Compound & Theory & Unrelaxed work of separation [J/m²] \\
\hline
1L WSe$_{2}$ in contact with Re(0001) & ML-r2SCAN+rVV10 & 1.17 \\
1L MoSe$_{2}$ in contact with TiSe$_{2}$ & ML-r2SCAN+rVV10 & 0.28 \\
monolayer MoSi2N4 on Ni(111) & ML-r2SCAN+rVV10 & 0.52 \\
1L SnSe$_{2}$ in contact with NiSi$_{2}$(110) & ML-r2SCAN+rVV10 & 0.51 \\
monolayer GeS on Pt3Sn(111) & ML-r2SCAN+rVV10 & 1.75 \\
1L ZrSe$_{2}$ in contact with Tl(0001) & ML-r2SCAN+rVV10 & 0.62 \\
1L MoSe$_{2}$ in contact with NiTe$_{2}$ & ML-r2SCAN+rVV10 & 0.30 \\
1L Bi$_{2}$Se$_{3}$ in contact with VN(100) & ML-r2SCAN+rVV10 & 0.56 \\